Estimated by a model fitted to DFT

We ran estimated HSE06 on substitutional Sr on the Hf site adjacent to Cd substituting for Hf in polar orthorhombic HfO2 and found that its binding energy for Cd_Hf(-2) + Sr_Hf(-2) → Cd_Hf–Sr_Hf(-4) is -0.52 eV. We ran ML-HSE06 on Sn_int(+4) in SiC (P63mc) (4H) and found that its long-range migration barrier is 3.6 eV.